Estimated by a model fitted to DFT

## beta-SiC, Bi on C's site next to Cl on C's site
ML-predicted HSE06 results
remark: shallow levels aren't counted
ε(+2/+1) above the valence band maximum: 1.69 eV

## wurtzite AlN, Mo_Al-Li_i complex
ML-HSE06 results
remark: shallow levels aren't counted
+1/0 thermodynamic level (from VBM): 3.81 eV

## MgO (space group Fm-3m), complex of a La_Mg substitution and N on the O site
ML-predicted HSE06 results
remark: shallow levels aren't counted
ε(+2/+1) − E_V: 0.62 eV

## polar orthorhombic HfO2, complex of a hafnium vacancy and a cobalt interstitial
estimated HSE06 results
remark: shallow levels aren't counted
thermodynamic charge transition level (-2/-3) from the valence band: 4.04 eV

## wurtzite GaN, phosphorus at a nitrogen site next to a carbon atom at an interstitial site
estimated HSE06 results
remark: shallow levels aren't counted
transition level above valence band (+4/+3): 0.08 eV

## Si-I, Li substituting for Si paired with interstitial Mn
ML-estimated HSE06 results
remark: shallow levels aren't counted
+1/0 ionization level above the VBM: 0.74 eV

## alpha-Al2O3 (space group R-3c), Ca_Al-Nb_Al pair
surrogate HSE06 results
remark: shallow levels aren't counted
ε(-1/-2) above the valence band maximum: 7.47 eV

## bixbyite Y2O3, Cl on the O sublattice in the first coordination shell of a vacancy on the Y sublattice
ML-HSE06 results
remark: shallow levels aren't counted
transition level above valence band (+1/0): 1.22 eV

## h-BN (space group P63/mmc), Be_B substitutional defect adjacent to Ga occupying one B site
estimated HSE06 results
remark: shallow levels aren't counted
(0/-1) level measured from the valence band maximum: 1.2 eV

## beta-Ga2O3 (space group C2/m), substitutional Te on the O site with the Si-on-Ga substitution as its nearest neighbour
estimated HSE06 results
remark: shallow levels aren't counted
transition level for +7/+5 relative to the VBM: 0.26 eV

## monoclinic ZrO2, In_Zr-Y_Zr complex
ML-estimated HSE06 results
remark: shallow levels aren't counted
position of the 0/-2 level above the VBM: 1.17 eV

## Hf0.5Zr0.5O2 in hafnia's polar orthorhombic form, with Hf and Zr in alternate (001) planes, Li_Zr substitutional defect paired with the Sc_Hf substitutional defect at nearest-neighbour distance
ML-predicted HSE06 results
remark: shallow levels aren't counted
energy of the 0/-1 transition above the valence band top: 1.16 eV